HfNi2Ga on a Si (111) substrate was studied in ML-r²SCAN, where its interface energy equals 0.0 J/m².

Within ML-r²SCAN, the Tc impurity in Co at T = 900 K is found to have a free energy of segregation to grain boundaries of -0.2 eV.

Within ML-r²SCAN, a neutral Ge vacancy in GaAlGeO5 in Pbam (Ge-rich) is found to have a defect formation energy of 10.5 eV.

Within ML-r2SCAN+rVV10 on a learned potential's paths, Bi migration by the interstitial mechanism in Ge5BiTe2S in C2 (charge: 3, path: the easiest) is found to have a migration barrier of 0.4 eV.